Estimates, from a fitted model

Columns: ML-estimated melting point [kelvins]; ML-estimated Debye temperature [K]; ML-estimated thermal conductivity [W/(m K)]
ZnN2 is 1004 415 7.4
Pb2CdGeS4 is 1011 186 0.63
CaC6Cl8 is 505 194 1.7
Ca2AlSbO6 is 2178 664 4.3
Ag3Sc(VO4)2 is 1266 314 1.1
Sr2BaTeN6 is 1176 271 1.6
GdF5 (gadolinium fluoride) is 616 243 2.0
AlBr9N4 is 327 119 1.2